Estimates from a network trained on simulations:

With ML-r2SCAN meta-GGA, we obtain for melt-quenched amorphous Si-Ta-O-N (cation ratio Si:Ta = 97:3, N/(N+O) = 0.16) (remark: a learned potential made the glass) an ε(0) of 4.67.

With ML-HSE06+SOC, we obtain for the interface of Ge1−xSnx (x = 0.0625) with CdS (substrate: InP(001)) (remark: this method failed a lab check) a conduction band offset (CdS relative to Ge0.9375Sn0.0625) of -0.04 eV.

With ML-HSE06 on a learned potential's paths, we obtain for vacancy-mediated Ba self-diffusion in Ba2SnO4 (P2_1/c) (ion charge: 2, path: the easiest) a diffusion barrier of 1.38 eV.

With ML-r2SCAN meta-GGA, we obtain for a (010)-oriented surface of TiZnInGa (Pmmm) a WF of 4.23 eV.

Calculations on BaAl2S4 (Pm) with ML-r2SCAN+rVV10 yield a conduction-band effective mass of 0.69 mₑ.

With ML-r2SCANh, we obtain for Sr2TiO4 (I4/mmm) a high-frequency dielectric constant ε_∞ of 4.34.

With ML-r2SCAN meta-GGA, we obtain for a crystalline Ca3IrN4 gate on a-ZrO2 (remark: a learned potential made the glass; this method failed a lab check) an eWF of 3.82 eV.

Calculations on C13H6S12 (P2_1) with ML-r2SCAN+rVV10 yield a bulk modulus B_0 of 11.7 GPa.